Surrogate-model predictions

Compound & Method & Interfacial work of separation [J/m²] \\
\hline
Ibam Ti$_{6}$Ge$_{5}$(010) on Fm$\bar{3}$m Ag(111) & ML-estimated r2SCAN+rVV10 & 2.1 \\
I4/mmm TaNi2(112) on P4/mmm FePt(001) & ML-estimated r2SCAN+rVV10 & 5.06 \\